a-Sr$_{0.62}$Ta$_{0.3}$Zn$_{0.08}$O$_{1.45}$; ML-r2SCAN with HSE06's shift (remark: a learned potential made the glass; this method failed a lab check); estimated band gap energy by the Tauc method: 4.95 eV
rhombohedral HgIn$_{2}$Se$_{2}$ [R$\bar{3}$m, No. 166]; ML-r²SCAN (remark: without LO-TO splitting); top zone-centre optical mode: 205 cm^-1
monoclinic TiO$_{2}$ [P2/m, No. 10], V$_\text{O}^{0}$ defect, at the O-rich extreme; ML-r²SCAN; formation enthalpy: 4.92 eV
SrZrN$_{2}$ (10$\bar{1}$4) [R$\bar{3}$m] covered by Sr$_{3}$GeO (010) [Pnma]; ML-r2SCAN+rVV10 with HSE06 band edges; valence-band offset (Sr$_{3}$GeO minus SrZrN$_{2}$): 1.35 eV
TiMnF5 [C2/c]; ML-HSE; ion-clamped dielectric constant: 2.34
Cs3NaS2 [Ibam], (010) surface; ML-r2SCAN+rVV10; surface formation energy: 0.24 J/m^2
monoclinic Ca$_{3}$MgZn [C2/m, No. 12]; ML-r²SCAN; plasma frequency ω$_{p}$: 3.70 eV
Ge$_{0.6}$Ti$_{0.4}$O$_{2}$ on top of ML WS$_{2}$; ML-r2SCAN with hybrid band edges (remark: a learned potential made the glass; this method failed a lab check); ΔE$_{c}$ (barrier for electrons): 0.61 eV
a-Hf$_{0.46}$Si$_{0.26}$Ti$_{0.21}$In$_{0.07}$O$_{1.965}$; ML-r2SCAN+rVV10 (remark: a learned potential made the glass); mass density: 6.23 g cm⁻³
orthorhombic RaGa [Cmcm, No. 63], (010) surface plane; ML-r²SCAN; WF: 2.06 eV
tetragonal Ru$_{2}$OsGe$_{4}$ [I4$_{1}$22, No. 98]; ML-r²SCAN; estimated band gap: 0.03 eV
strontium gehlenite (Sr$_{2}$Al$_{2}$SiO$_{7}$); ML-HSE; ion-clamped dielectric constant: 2.70